Compound, Functional, Remark, Result
F-43m AlP(110) on C2/m NiPS3(001), ML-r2SCAN+rVV10 with HSE06 band edges, -, valence band lineup (AlP measured from NiPS₃) 0.6 eV
cubic LaAlO₃(110) deposited on ErNiSb(110), ML-r2SCAN+rVV10 with HSE06 band edges, 4f levels left out, valence band lineup (LaAlO₃ measured from ErNiSb) -4.0 eV